Output of a DFT surrogate for possibly hypothetical materials:

Co1 Fe5 Pt6 (#10) by ML-r²SCAN -> states at the Fermi level 0.537 per eV per atom
P1 S1 Sc2 (#164) by ML-r²SCAN -> states at the Fermi level 0.389 per eV per atom
Au1 Ca1 Sr2 (#26) by ML-r²SCAN -> states at the Fermi level 0.83 per eV per atom
Ba8 Ir1 Rh3 (#21) by ML-r²SCAN -> states at the Fermi level 0.557 per eV per atom
Al7 Ba3 Co21 Ga16 La1 (#164) by ML-r²SCAN -> states at the Fermi level 0.413 per eV per atom
Co4 Cr2 Ir3 Ru2 V1 (#5) by ML-r²SCAN -> states at the Fermi level 0.75 per eV per atom
Au2 Pd3 Pt4 (#156) by ML-r²SCAN -> states at the Fermi level 1.18 per eV per atom
Ca2La4GaAl3 (P-4m2) by ML-r²SCAN -> states at the Fermi level 0.624 per eV per atom